Values estimated by a neural network for known or invented materials (not calculations)

crystal  space group  method  remark  result
MoW3Te12O48  P-1  ML-r2SCAN  -  formation energy from the elements -1.26 eV atom⁻¹
(La2O3)0.94(Al2O3)0.06 glass  -  ML-r2SCAN with HSE06's shift  a learned potential made the glass; this method failed a lab check  estimated Tauc gap 4.93 eV